# Machine-learning estimates for possibly hypothetical materials

crystal	space group	functional	(ρλ)_max (worst transport axis) [×10⁻¹⁶ Ω m²]
hexagonal CuNi2Sc6	P-62m	ML-r²SCAN	35.0
triclinic Be4Ni3Rh3Se2Te2	P1	ML-r²SCAN	59